Compound  Space group  Functional  Remark  Result
amorphous In48Mo31Ga21 oxide  -  ML-r²SCAN+rVV10  a learned potential made the glass  mean coordination of the cations 5.29
Ba$_7$Mg  Fm$\bar{3}$m  ML-r2SCAN meta-GGA  -  density 3.44 g/cm³
Br$_2$Cl$_3$CoCu$_3$F$_3$  P$\bar{1}$  ML-r²SCAN+U+rVV10  -  net moment 0.003 μB per atom
CuLaRhSi$_2$  I$\bar{4}$m2  ML-r2SCAN meta-GGA  -  permittivity at 633 nm (ε2) 10.5